Estimates, from a fitted model

ML-estimated band gap [eV]:
osmium bismuth sulfide OsBiS [No. 14] = 0.62
Ag2Ga2SnSe6 = 1.7
potassium cadmium chloride K3CdCl5 = 5.4
Cd2Cl2O3Sn = 3.4
Cs2SnBr4.2Cl1.8 = 3.3
I3O6Pr3W = 2.7
SeN2.57O0.43 = 3.0
KIBr4 = 2.0
CsS8Te2Ti [No. 9] = 1.5
lead cadmium niobium oxide Pb3CdNb2O9 = 3.3
Ba2ZnMg2(SO)2 = 3.7
AgO6ScSe2 = 4.1
Sn2Se3 = 0.78
cadmium calcium sulfide Cd0.8Ca0.2S = 2.7
gallium silicide GaSi = 0.79
BaGd2Mn0.02Pd0.98O5 = 2.4
Nd3RbSe7Si = 2.3
rubidium neodymium tantalum oxide Rb3Nd2Ta3O12 [No. 189] = 4.3
Cs2Cu2S4Ti = 2.3
Ag3La2S13Sb4 = 1.5
AsS4Sb [No. 72] = 1.9
Sb1.995Ca0.005Se3 = 1.1
beryllium molybdenum sulfide BeMoS3 = 1.9
vanadium iron sulfide V4FeS8 = 0.41